Surrogate-model predictions for materials that may not exist:

ML-r²SCAN+rVV10 run on orthorhombic Cs2AuSn [Cmcm, no. 63] finished: rate of change of the band gap with pressure = -23 meV/GPa
ML-r²SCAN+rVV10 run on monoclinic Ag4TbF7 [C2/m, no. 12] (remark: 4f levels left out) finished: rate of change of the band gap with pressure = -33 meV/GPa
ML-r²SCAN+rVV10 run on C9H6Se2 [P-1] finished: rate of change of the band gap with pressure = -133 meV/GPa
ML-r²SCAN+rVV10 run on trigonal Cd2Al2Se5 [P-3m1, no. 164] finished: rate of change of the band gap with pressure = 58 meV/GPa
ML-DFT-r2SCAN run on orthorhombic SrAl2Se4 [Fddd, no. 70] finished: rate of change of the band gap with pressure = 0 meV/GPa
ML-DFT-r2SCAN run on monoclinic KH3S2O6 [P2_1/c, no. 14] finished: rate of change of the band gap with pressure = 27 meV/GPa
ML-DFT-r2SCAN run on Tl3PO4 [Pbam] finished: rate of change of the band gap with pressure = -92 meV/GPa
ML-r²SCAN+rVV10 run on monoclinic Rb2CuTaTe2Se2 [C2/c, no. 15] finished: rate of change of the band gap with pressure = -56 meV/GPa
ML-r²SCAN+U run on cubic FrMnF3 [Pm-3m, no. 221] finished: rate of change of the band gap with pressure = 29 meV/GPa
ML-DFT-r2SCAN run on orthorhombic Mg2AlNbN4 [Pmn2_1, no. 31] finished: rate of change of the band gap with pressure = 12 meV/GPa
ML-r²SCAN+rVV10 run on monoclinic C12H8FeN10 [C2/m, no. 12] finished: rate of change of the band gap with pressure = -2 meV/GPa
ML-DFT-r2SCAN run on monoclinic Nd(OH)2F [P2_1/m, no. 11] (remark: 4f levels left out) finished: rate of change of the band gap with pressure = 35 meV/GPa